Approximate values from a learned model for real and hypothetical materials (not calculations):

ML-r2SCAN predicts that Zr2Pd2InBi (I-42d) (at a temperature of 300 K) has an isotopically pure lattice thermal conductivity of 8.1 W/(m K). ML-r2SCAN predicts that TlCd5InSe3S4 (R-3m) (temperature: 300) has a mean lattice thermal conductivity with one isotope of each element at 300 K by the Boltzmann equation in r2SCAN of 1.02 W/(m K). ML-r2SCAN predicts that Lu2NiW2O10 (Cmm2) (at a temperature of 300 K) has an isotopically pure lattice thermal conductivity of 4.7 W/(m K). ML-r2SCAN+U gives LiCrGe2O6 (R-3) (at a temperature of 300 K) an isotopically pure lattice thermal conductivity of 11.6 W/(m K). ML-r2SCAN+rVV10 predicts that HfIn2AsPSe9 (C2/m) (temperature: 300) has a mean lattice thermal conductivity with one isotope of each element at 300 K by the Boltzmann equation in r2SCAN of 0.90 W/(m K). ML-r2SCAN predicts that MgBeSi2N4 (I-4) has a mean lattice thermal conductivity with one isotope of each element at 300 K by the Boltzmann equation in r2SCAN of 71 W/(m K). ML-r2SCAN+rVV10 predicts that OsMo2S4 (P-1) (temperature: 300) has a mean lattice thermal conductivity with one isotope of each element at 300 K by the Boltzmann equation in r2SCAN of 19.4 W/(m K). ML-r2SCAN gives CeCdSbO (P4/nmm) (at a temperature of 300 K) an isotopically pure lattice thermal conductivity of 2.01 W/(m K).